Machine-learned estimates follow: all values approximate what the named method would give, and none is a calculation or measurement. Some random noise has been added.

System: a monovacancy with three Bi substituted in its first shell in Si (Fd-3m) after capturing one Au atom in an interstitial position; functional: ML-HSE06; incremental binding energy (separate cluster and interstitial minus the combined complex, all neutral): 2.34 eV.
The short answer is that the ML-r2SCAN work of separation for a layer of In(101) on a substrate of RuB2(210) (ruthenium diboride structure) with a sheet density of 6.8e14 S atoms per cm² sandwiched between them (remark: not checked against measurements) is 0.3 J/m².
The ML-r2SCAN work of separation (relaxed separated slabs minus the joined interface, per unit area, with the impurity on its preferred side) for the Pb(001)/TaSi2(11-21) (C40 structure) interface with Cl at 1.50 monolayer coverage (remark: not checked against measurements) is about 0.7 J/m2.
For a single Ni interstitial at the interface of SiGe(001) with an overlayer of AuGa2 (fluorite type) (remark: an idealized interface), we find the ML-r2SCAN energy of segregation (dopant at the optimal interface site minus dopant in the semiconductor) to be -1.14 eV.
The short answer is that the ML-HSE06 defect binding energy (pair and separate parts all uncharged, positive means bound) for the nearest-neighbour configuration of Cl occupying one N site and the N monovacancy in BN (P63/mmc) is about 4.6 eV.
The defect binding energy (pair and separate parts all uncharged, positive means bound) for the first-neighbour pair formed by the Fe_Si substitutional defect and C at an interstitial site in SiGe, ordered as zinc blende (the real alloy is random), according to ML-HSE06, is about 2.20 eV.
ML-HSE06 puts the cluster binding energy (isolated neutral vacancy and dopants minus the neutral cluster) for the vacancy-dopant cluster Be2Sb2V in Si at 6.7 eV.
The short answer is that the ML-r2SCAN segregation energy (final minus initial energy as the dopant leaves the semiconductor interior for the best interface site) for the Re (hcp)/Si(110) interface with an interstitial H atom (remark: an idealized interface) is -1.2 eV.
Entry for the Be_Ge substitutional defect at the interface of Al on Ge(001) (remark: an idealized interface): ML-r2SCAN segregation energy (negative when the best interface site is more stable than a site inside the semiconductor) = -0.26 eV.
For one Te atom in place of a host Ge atom placed at the ScGe-on-Ge(111) interface (remark: an idealized interface), the ML-r2SCAN segregation energy (minimum dopant energy over interface sites minus its energy within the semiconductor) is about -1.9 eV.
The short answer is that the ML-r2SCAN bulk-to-interface segregation energy for Mg on a host lattice site at the PtAl2 (relaxed from COD 9009032)/Si(110) interface (remark: an idealized interface) is -3.1 eV.
Here the segregation energy (final minus initial energy as the dopant leaves the semiconductor interior for the best interface site) for Zn at an interstitial site at the interface between Sn (white tin) and Ge(001) (remark: an idealized interface) is given by ML-r2SCAN as about -2.22 eV.
The table lists the ML-HSE06 pair binding energy (energy of the isolated neutral defects minus that of the neutral pair) for the nearest-neighbour configuration of a single Ni atom replacing Si and Ca substituting for Ge in SiGe (F-43m) as about 1.8 eV.
For a layer of Al(001) on a substrate of LaScO3(100) (orthorhombic perovskite structure) with B at 1 monolayer coverage sandwiched between them (remark: this method failed a lab check: a work of adhesion's change between two substrates), ML-r2SCAN+rVV10 gives the interfacial work of separation (both surfaces relaxed, impurity retained by the one that binds it more strongly) as 1.53 J/m².
Evaluating the neutral-pair binding energy (positive when the pair is more stable than its separate neutral parts) for the nearest-neighbour pair of interstitial Cu and La on the Ge sublattice in SiGe, ordered as zinc blende (the real alloy is random) with ML-HSE06 gives 2.6 eV.
Result for the Al interstitial at the junction of Hf3Rh5 and Ge(001) (remark: an idealized interface), ML-r2SCAN level, segregation energy per atom (most stable interface position minus a position inside the semiconductor): about -2.56 eV.
The ML-HSE06 value of the neutral binding energy (referenced to the two isolated neutral defects, positive if pairing is favoured) for the 1NN complex of Zn at a site normally held by Ge with Mn at an interstitial site in SiGe, ordered as zinc blende (the real alloy is random) is 1.83 eV.
For reference, the ML-HSE06 defect binding energy (pair and separate parts all uncharged, positive means bound) for Bi occupying one O site immediately neighbouring the Ag-on-Hf substitution in Hf0.5Zr0.5O2 in hafnia's polar orthorhombic form, with Hf and Zr in alternate (001) planes is 5.7 eV.
